Estimated by a model fitted to DFT

crystal, symmetry, case, functional, remark, result
ZrO2, -, "substitutional Al on the Zr sublattice diffusing with a Zr vacancy with charge -5, tetragonal", ML-estimated HSE06, -, migration energy 2.59 eV
monoclinic HfO2, P21/c, Li occupying one Hf site immediately neighbouring the Na_Hf substitutional defect, ML-HSE06, shallow levels aren't counted, thermodynamic -1/-2 level above the valence band 1.26 eV
bulk 2H-WS2, -, Re on W's site next to interstitial N, ML-predicted HSE06, shallow levels aren't counted, "+1/0 level, VBM-referenced 0.25 eV"
wurtzite AlN, -, interstitial N atom paired with the As_N substitutional defect at nearest-neighbour distance, ML-predicted HSE06, -, binding energy for As_N(+1) + N_i(+1) → As_N–N_i(+2) 1.16 eV
bixbyite In2O3, Ia-3, Li-on-In substitution in the first coordination shell of the In monovacancy, ML-estimated HSE06, shallow levels aren't counted, energy of the +1/0 transition above the valence band top 0.87 eV
SiO2, -, "interstitial F atoms in the +1 charge state, α-quartz", ML-estimated HSE06, -, migration barrier 1.68 eV
ZnTe, F-43m, "Mn in interstitial configuration carrying total charge 0, zinc-blende", estimated r2SCAN, -, hopping barrier for long-range diffusion 0.46 eV
fluorite CaF2, -, complex of substitutional W on the Ca site and a single F vacancy at nearest-neighbour separation, surrogate HSE06, -, equilibrium binding energy at the conduction band's bottom 0.98 eV
zinc-blende CdTe, -, C_Te substitution paired with Na replacing a Cd atom, ML-HSE06, shallow levels aren't counted, "+1/-1 level, VBM-referenced 0.31 eV"
4H-SiC, P63mc, Cl_C-Cl_C pair, ML-HSE06, shallow levels aren't counted, position of the +3/+2 level above the VBM 1.49 eV
β-Si3N4, -, complex of Hf occupying one Si site and a vacant Si site at nearest-neighbour separation, surrogate HSE06, -, binding energy associated with Hf_Si(0) + v_Si(-2) → Hf_Si–v_Si(-2) 1.35 eV
cassiterite (SnO2), -, Sr-on-Sn substitution immediately neighbouring the Y_Sn substitutional defect, ML-estimated HSE06, shallow levels aren't counted, depth of the 0/-1 level below the CBM 1.73 eV